Estimates for ideal, clean interfaces

P21/m HfTe3(001) on Pm-3m YAg(100) by ML-predicted r²SCAN+rVV10 → separation work 2.3 J/m²
C2/m SrBi2O4(100) on P63/mmc AgAlO2(10-10) by ML-predicted r²SCAN+rVV10 → separation work 0.39 J/m²
P41212 SiO2(001) on P4/nmm LiOH(001) by ML-predicted r²SCAN+rVV10 → separation work 2.2 J/m²
delafossite PtCoO2(0001)/hexagonal LaCu2(10-11) interface by ML-predicted r²SCAN+rVV10 → separation work 4.61 J/m²
monoclinic Nb6C5(110)/cubic CdTe(110) interface by ML-predicted r²SCAN+rVV10 (remark: this method failed a lab check: work of separation) → separation work 1.52 J/m²
L12-ordered CuAu3(100)/monoclinic Ga2Se3(010) interface by ML-predicted r²SCAN+rVV10 (remark: this method failed a lab check: work of separation) → separation work 1.26 J/m²
I4/mmm Gd2BiO2(001) on P-6m2 LiPd(10-10) by ML-predicted r²SCAN+rVV10 → separation work 2.59 J/m²
hexagonal Cr2AlC(0001)/orthorhombic K2SO4(001) interface by ML-predicted r²SCAN+rVV10 (remark: this method failed a lab check: work of separation) → separation work 0.38 J/m²
tetragonal LaCuOS(001)/cubic InP(110) interface by ML-predicted r²SCAN+rVV10 → separation work 1.1 J/m²
P4/mbm V3B2(100) on P-3m1 Ta2C(10-10) by ML-predicted r²SCAN+rVV10 → separation work 5.81 J/m²
body-centered cubic K(110)/cubic Laves phase YRh2(110) interface by ML-predicted r²SCAN+rVV10 → separation work 1.14 J/m²
Cu3Au-type HfIr3(100)/tetragonal AlInP2(112) [zincblende (110)] interface by ML-predicted r²SCAN+rVV10 (remark: this method failed a lab check: work of separation) → separation work 4 J/m²
B1 LaBi(100)/hexagonal TaSi2(10-10) interface by ML-predicted r²SCAN+rVV10 → separation work 1.81 J/m²
rutile-type RuO2(110)/body-centered cubic W(111) interface by ML-predicted r²SCAN+rVV10 → separation work 4.27 J/m²
Pnma Ca3SiO(110) on R-3m Ba2NF(01-12) by ML-predicted r²SCAN+rVV10 → separation work 1.27 J/m²
bct In(101)/face-centered cubic Ac(111) interface by ML-predicted r²SCAN+rVV10 → separation work 1.83 J/m²